Surrogate-model predictions

{"formula": "α-quartz SiO2", "case": "C occupying one Si site next to Be occupying one Si site", "xc": "ML-HSE06", "remark": "shallow levels aren't counted", "ε(0/-1) above the valence band maximum [eV]": 2.31}
{"formula": "wurtzite GaN", "sg": "P63mc", "case": "complex of a N interstitial and vanadium in an interstitial position", "xc": "ML-predicted HSE06", "remark": "shallow levels aren't counted", "charge-state transition level (+2/+1) referenced to the VBM [eV]": 2.13}
{"formula": "Si2N2O", "sg": "Cmc21", "case": "vacancy of N next to interstitial Cr", "xc": "ML-predicted HSE06", "reaction energy gain for v_N(0) + Cr_i(+1) → v_N–Cr_i(+1) [eV]": 2.45}
{"formula": "wurtzite AlN", "sg": "P63mc", "case": "1NN complex of one Fe atom in place of a host Al atom with Ga substituting for Al", "xc": "ML-HSE06", "remark": "shallow levels aren't counted", "+1/0 transition level relative to the CBM (downward) [eV]": 5.16}